Estimated by a model fitted to DFT

Q: What does ML-estimated r2SCAN+rVV10 give for the AgMg(110)/CdF2(110) (fluorite type) interface (remark: this method failed a lab check: a work of adhesion's change between two substrates)?
A: The interfacial cleavage energy is 1.98 J/m².

Q: What does ML-estimated r2SCAN+rVV10 give for a SrNb4O6(001)/BaNbO3(100) stack?
A: The work of separation (WoS) is 2.92 J/m².

Task: estimate the ML-estimated r2SCAN+rVV10 result for an AuZn(110)/NiF2(110) stack (remark: this method failed a lab check: work of separation).
Answer: work of separation (WoS) 0.71 J/m²

Q: What does ML-estimated r2SCAN+rVV10 give for Pnnm CuSe2(101) on Pnma ThS2(100) (remark: this method failed a lab check: work of separation)?
A: The work of separation (WoS) is 0.29 J/m².

Task: estimate the ML-estimated r2SCAN+rVV10 result for an In(101)/Nb3B2(111) stack.
Answer: work of separation (WoS) 2.79 J/m²

Task: estimate the ML-estimated r2SCAN+rVV10 result for a Ta2C(0001)/CaAgP(10-10) stack (remark: this method failed a lab check: work of separation).
Answer: work of separation (WoS) 3.37 J/m²

Task: estimate the ML-estimated r2SCAN+rVV10 result for a TiC(100)/ZrSiS(001) stack.
Answer: work of separation (WoS) 0.53 J/m²

Q: What does ML-estimated r2SCAN+rVV10 give for the Ru(0001)/TiO2(110) (brookite structure) interface (remark: this method failed a lab check: a work of adhesion's change between two substrates)?
A: The interfacial cleavage energy is 1.43 J/m².

Q: What does ML-estimated r2SCAN+rVV10 give for P-3m1 SiTe2(01-11) on I4mm BaSrTi2O6(110) [perovskite (100)] (remark: this method failed a lab check: work of separation)?
A: The work of separation (WoS) is 0.47 J/m².

Task: estimate the ML-estimated r2SCAN+rVV10 result for a NbTe2(20-1)/rhombohedral Ga2O3(01-12) stack (remark: this method failed a lab check: work of separation).
Answer: work of separation (WoS) 0.4 J/m²

Task: estimate the ML-estimated r2SCAN+rVV10 result for a LuN(100)/Zn3Mo2O9(001) stack.
Answer: work of separation (WoS) 1.54 J/m²

Q: What does ML-estimated r2SCAN+rVV10 give for a SrTl(111)/BaF2(111) stack (remark: this method failed a lab check: work of separation)?
A: The work of separation (WoS) is 0.5 J/m².

Task: estimate the ML-estimated r2SCAN+rVV10 result for a Nb3Ge(111)/Ba4As2O(001) stack (remark: this method failed a lab check: work of separation).
Answer: work of separation (WoS) 1.43 J/m²

Task: estimate the ML-estimated r2SCAN+rVV10 result for a Co2MnSi(110)/SrCl2(110) stack (remark: this method failed a lab check: work of separation).
Answer: work of separation (WoS) 0.58 J/m²

Q: What does ML-estimated r2SCAN+rVV10 give for P-31m Ta2N(0001) on Fm-3m CdF2(110) (remark: this method failed a lab check: work of separation)?
A: The work of separation (WoS) is 2.86 J/m².

Task: estimate the ML-estimated r2SCAN+rVV10 result for a Rh(110)/TiSb2(101) stack.
Answer: work of separation (WoS) 3.84 J/m²

Q: What does ML-estimated r2SCAN+rVV10 give for Fm-3m Au(100) on P-4m2 AlInAs2(100) [zincblende (110)] (remark: this method failed a lab check: work of separation)?
A: The work of separation (WoS) is 1.58 J/m².

Task: estimate the ML-estimated r2SCAN+rVV10 result for an InTaO4(010)/MgCN2(01-12) stack.
Answer: work of separation (WoS) 1.17 J/m²

Q: What does ML-estimated r2SCAN+rVV10 give for a Ti3AlC2(0001)/LaH2(111) stack?
A: The work of separation (WoS) is 2.1 J/m².

Task: estimate the ML-estimated r2SCAN+rVV10 result for a PdCoO2(01-12)/Sr2PdO3(001) stack (remark: this method failed a lab check: work of separation).
Answer: work of separation (WoS) 0.82 J/m²

Q: What does ML-estimated r2SCAN+rVV10 give for Pm-3m HoHg(110) on Pca21 HfO2(110) (remark: this method failed a lab check: work of separation)?
A: The work of separation (WoS) is 2.58 J/m².

Task: estimate the ML-estimated r2SCAN+rVV10 result for P63/mcm Zr5Al3C(10-10) on P63/mmc MnSb(10-10).
Answer: work of separation (WoS) 2.33 J/m²

Q: What does ML-estimated r2SCAN+rVV10 give for a V2C(111)/HoRh(100) stack?
A: The work of separation (WoS) is 4.45 J/m².

Q: What does ML-estimated r2SCAN+rVV10 give for a SrSiO3(10-1)/SrGeO3(10-1) stack?
A: The work of separation (WoS) is 1.2 J/m².